A machine-learned model estimated all of the following values to approximate the stated functional; they are not calculations or measurements. Some random noise has been added.

Estimated r2SCAN interfacial segregation energy (energy at the preferred interface site, taking the semiconductor interior as zero) for the Co_i defect at the interface of Na on Si(001) (remark: an idealized interface): about -1.19 eV.
In the case of Au(001) on ZrO2(210) (polar orthorhombic hafnia structure) with F impurities at 2.6e14 cm⁻² where the two meet (remark: not checked against measurements), the relaxed work of adhesion from estimated r2SCAN is 0.6 J/m2.
Our estimated r2SCAN estimate of the relaxed work of separation (impurity left on the energetically preferred surface) for Pt(111) on ReO3(110) (rhenium trioxide structure) with 7.6 C atoms per square nanometre trapped beneath the film (remark: not checked against measurements) is 0.5 J/m².
The estimated HSE06 number for the binding energy (separated minus paired, all defects neutral) of SiGe with Mg substituting for Si sitting right next to an extra N atom between lattice sites is 1.3 eV.
The estimated r2SCAN result for the interface segregation energy (referenced to the dopant inside the semiconductor, negative if the best interface site attracts it) of the Nb_i defect located at the Si(001)/Nb boundary (remark: an idealized interface) is about -2.7 eV.
Estimated r2SCAN predicts the bulk-to-interface transfer energy (dopant energy at the best interface site minus that in the semiconductor) for a single Ga atom replacing Si where Ca meets Si(111) (remark: an idealized interface) to be -0.5 eV.
With the estimated r2SCAN functional, the solute segregation energy (energy with the dopant at its preferred interface site less that with it in the semiconductor) for P at a site normally held by Ge at the junction of Yb3Si5 and Ge(001) (remark: an idealized interface) works out to -0.92 eV.
Next is the nearest-neighbour configuration of the Ni-on-Ge substitution and a substitutional Au atom in Ge, where estimated HSE06 puts the defect binding energy (pair and separate parts all uncharged, positive means bound) at about 0.2 eV.
The estimated HSE06 functional places the association energy (energy released on pairing, with all species neutral) for an extra Ta atom on the monolayer and the S_Se substitutional defect on neighbouring sites in monolayer MoSe2 at 0.58 eV.
The estimated r2SCAN prediction for the impurity-modified work of separation of Au(111) in contact with FeSi-type RhSi(001) across an interface containing H at a coverage of 0.87 ML (remark: not checked against measurements) is about 0.6 J/m2.
The short answer is that the estimated HSE06 binding energy (neutral pair relative to its separate neutral parts, positive if bound) for the first-neighbour pair formed by Re on a host lattice site and an interstitial vanadium atom in silicon is about 2.35 eV.
Turning to the nearest-neighbour pair of interstitial Nb and the F_i defect in Si (Fd-3m), the estimated HSE06 pair dissociation energy (energy needed to split the neutral pair into isolated neutral defects) amounts to about 1.08 eV.
In estimated HSE06, the interstitial trapping energy associated with the defect in Ge (Fd-3m) made by adding the Fe interstitial to a dopant-vacancy complex of composition Ga2V (remark: all defects neutral) is 3.2 eV.
The estimated HSE06 data give the interstitial-to-cluster binding energy for the defect in silicon made by adding an interstitial Cr atom to a dopant-vacancy complex of composition Te3V (remark: all defects neutral) as about 1.36 eV.
